{"formula": "monoclinic Lu6Ru3Cl4O13", "sg": "Cm", "case": "oxygen-site vacancy", "xc": "ML-HSE06", "remark": "further charges may be stable", "transition level above valence band (+1/0) [eV]": 0.99}
{"formula": "monoclinic MgMn4Se8", "sg": "C2/m", "xc": "ML-r²SCAN", "plasma frequency [eV]": 2.02}
{"formula": "film of Ni2Ge(001) [Pnma] on HfO2(111) [Fm-3m]", "xc": "ML-r2SCAN+rVV10 with HSE06 band edges", "remark": "this method failed a lab check", "electron barrier [eV]": 1.85}
{"formula": "amorphous SiO2/HfO2 with an oxide layer of 75% Na and 25% Te", "xc": "ML-r²SCAN", "remark": "a learned potential made the glass; this method failed a lab check; the HfO2 is largely crystalline", "threshold shift [V]": -1.372}
{"formula": "Fe(110) on NaF(001) (rock salt structure)", "xc": "ML-r2SCAN+rVV10 with HSE06 band edges", "electron barrier [eV]": 3.39}
{"formula": "In(101) on LiTaO3(10−10) (lithium niobate structure)", "xc": "ML-r2SCAN+rVV10 with HSE06 band edges", "electron barrier [eV]": 1.00}
{"formula": "monoclinic Li3Sb2", "sg": "C2/c", "xc": "ML-HSEsol", "estimated band gap [eV]": 0.00}
{"formula": "amorphous Si88Sc12 oxynitride with 16% N", "xc": "ML-r²SCAN", "remark": "a learned potential made the glass", "formation energy [eV/atom]": -2.63}
{"formula": "tetragonal ordered Cs1.5Li0.5AuGe", "sg": "P-42c", "case": "temperature: 300", "xc": "ML-r²SCAN", "mean lattice thermal conductivity with one isotope of each element at 300 K by the Boltzmann equation in r2SCAN [W/(m K)]": 0.286}
{"formula": "crystalline Nb3ScN4–a-ZrO2 interface", "xc": "ML-r²SCAN", "remark": "a learned potential made the glass; this method failed a lab check", "effective work function [eV]": 3.62}
{"formula": "trigonal GdSiBO5", "sg": "P31", "xc": "ML-r²SCAN", "static dielectric constant": 10.7}
{"formula": "rhombohedral FeSnSb2", "sg": "R3m", "xc": "ML-r²SCAN", "remark": "without LO-TO splitting", "highest zone-center phonon [cm⁻¹]": 218}
{"formula": "trigonal K2TaF6", "sg": "P-3m1", "case": "(01-11) face, from the bulk band edges", "xc": "ML-HSE06", "ionization energy [eV]": 4.28}
{"formula": "SnW3Se8", "sg": "Pm", "case": "neutral W vacancy, W-rich", "xc": "ML-r2SCAN+rVV10", "formation energy [eV]": 4.82}
{"formula": "MoSe2(0001) [P63/mmc]/Sr4As2O(001) [I4/mmm] interface, lattice match 2", "xc": "ML-r2SCAN+rVV10 with HSE06 band edges", "valence offset (film less substrate) [eV]": -0.70}
{"formula": "trigonal Ag3S", "sg": "P-3m1", "xc": "ML-r2SCAN+rVV10", "formation energy [eV per atom]": -0.04}
{"formula": "a-NbGeSe (atomic ratio Nb:Ge:Se = 41:29:30)", "xc": "ML-r2SCAN+rVV10", "remark": "a learned potential made the glass", "density [g/cm³]": 6.40}
{"formula": "TiAl3(112) [I4/mmm]/RuAs2(101) [Pnnm]", "xc": "ML-r2SCAN+rVV10", "remark": "this method failed a lab check", "work of separation [J/m²]": 3.15}
{"formula": "P63/mmc NiSb(10-11) on R-3m RbNdO2(10-14)", "xc": "ML-r2SCAN+rVV10", "remark": "this method failed a lab check", "work of separation [J/m²]": 1.17}
{"formula": "tetragonal LiZr2N3", "sg": "I4/mmm", "case": "(100) face", "xc": "ML-r²SCAN", "surface energy [J/m²]": 1.23}
{"formula": "Ba4SrAu3", "sg": "Cc", "xc": "ML-GGA-PBEsol", "phonon-limited resistivity at 300 K [μΩ cm]": 101}
{"formula": "K2SiF6(111) [Fm-3m]/GaAs(110) [F-43m] interface, lattice match 3", "xc": "ML-r2SCAN+rVV10 with HSE06 band edges", "valence offset (film less substrate) [eV]": -4.53}
{"formula": "orthorhombic CaZnO2", "sg": "Pna21", "case": "neodymium-on-calcium substitution", "xc": "ML-DD-RSH-CAM", "remark": "further charges may be stable; 4f levels left out", "transition level above valence band (+1/0) [eV]": 5.44}
{"formula": "orthorhombic CdAlGe5Sb3", "sg": "Pmm2", "xc": "ML-HSE06", "estimated band gap [eV]": 0.12}
{"formula": "amorphous SiO2/HfO2 interface modified by an oxide layer of 50 at.% Gd and 50 at.% Yb on a cation basis", "xc": "ML-r²SCAN", "remark": "a learned potential made the glass; this method failed a lab check; the HfO2 is largely crystalline", "threshold shift [V]": -0.374}
{"formula": "monoclinic AgZnAlS3", "sg": "Cc", "case": "(201) face", "xc": "ML-r2SCAN+rVV10", "ionization energy [eV]": 6.19}
{"formula": "In4As2Se3", "sg": "P21", "case": "(100) surface", "xc": "ML-r2SCAN+rVV10", "surface energy [J/m²]": 0.57}
{"formula": "orthorhombic calcium scandium oxide (CaSc2O4)", "sg": "Cmcm", "case": "tellurium-on-calcium substitution", "xc": "ML-HSE06", "remark": "further charges may be stable", "transition level above valence band (+1/0) [eV]": 3.28}
{"formula": "monoclinic NaTlRhF7", "sg": "P2/m", "xc": "ML-r²SCAN", "remark": "without LO-TO splitting", "highest zone-center phonon [cm⁻¹]": 584}
{"formula": "Ta3Te4", "sg": "P63/m", "xc": "ML-r2SCAN+rVV10", "formation energy [eV per atom]": -0.36}
{"formula": "trigonal CsTh2As2P", "sg": "P3m1", "xc": "ML-r2SCAN and r2SCAN+rVV10", "electronic permittivity": 9.8}
{"formula": "InGeBO5", "sg": "Cmc21", "xc": "ML-G0W0 with spin-orbit coupling", "estimated band gap [eV]": 5.00}